At the ML-r2SCAN+rVV10 level, hexagonal NaInSi (space group No. 186) (temperature: 300) shows a mean lattice thermal conductivity with one isotope of each element at 300 K by the Boltzmann equation in r2SCAN of 3.1 W/(m K).

According to ML-r2SCAN+rVV10, the (31-1) surface of monoclinic Rb3AlSe3 (space group No. 12) has a surface energy of 0.3 J/m2.

According to ML-r2SCAN, W3Lu on amorphous HfSiO4 (remark: a learned potential made the glass; this method failed a lab check) has an effective work function of 3.8 eV.

According to ML-r2SCAN+rVV10 with HSE06 band edges, InGaSb2(100) [zincblende (110)] on a tetragonal BaTiO3(110) substrate has a valence offset (film less substrate) of 3.2 eV.

At the ML-HSE06 level, the (1-22) surface of triclinic Rb4Y6TiSbS16 (space group No. 2) (from the bulk band edges) shows an ionization potential of 5.6 eV.

At the ML-HSE06 + spin-orbit coupling level, In0.1875Ga0.8125As0.6875Sb0.3125/AlAs on In0.5625Al0.4375P(110) (remark: this method failed a lab check) shows a hole barrier from the first layer into the second of 1.1 eV.

According to ML-r2SCAN, rhombohedral ThMo2Ag2C (space group No. 166) has a shear modulus of 59 GPa.

At the ML-r2SCAN level, SnTc2S6 (space group R3m) shows an electronic permittivity of 11.